# Output of a DFT surrogate for real and hypothetical materials (not calculations)

Q: What does ML-r2SCAN+D3 give for amorphous Ge$_{11}$S$_{12}$Sb$_{27}$Se$_{31}$Si$_{19}$ (remark: a learned potential made the glass)?
A: The estimated bandgap energy with band tails omitted is 1.44 eV.

Q: What does ML-HSE give for amorphous Si50Y47Sr3 oxynitride with 40% N (remark: a learned potential made the glass)?
A: The estimated bandgap with tail states is 4.19 eV.

Q: What does ML-r2SCAN+D3 give for amorphous Ga$_{12}$Sb$_{10}$Se$_{67}$Si$_{11}$ (remark: a learned potential made the glass)?
A: The estimated bandgap energy with band tails omitted is 1.68 eV.

Task: estimate the ML-r²SCAN result for amorphous LaAlSiO$_x$N$_y$ (La:Al:Si = 46:31:23, O:N = 80:20) (remark: a learned potential made the glass).
Answer: estimated bandgap with tail states 3.21 eV

Task: estimate the ML-HSE result for amorphous Si$_{0.55}$Sc$_{0.33}$Y$_{0.07}$Al$_{0.05}$O$_{1.775}$ (remark: a learned potential made the glass).
Answer: estimated bandgap with tail states 5.65 eV

Task: estimate the ML-HSE result for amorphous SiTiO$_x$N$_y$ (Si:Ti = 88:12, O:N = 83:17) (remark: a learned potential made the glass).
Answer: estimated bandgap with tail states 3.45 eV

Task: estimate the ML-HSE result for amorphous Si$_{0.75}$Ti$_{0.16}$Y$_{0.09}$O$_{1.955}$ (remark: a learned potential made the glass).
Answer: estimated bandgap with tail states 4.84 eV

Q: What does ML-HSE give for amorphous As$_{18}$S$_{82}$ (remark: a learned potential made the glass)?
A: The estimated bandgap energy with band tails omitted is 2.96 eV.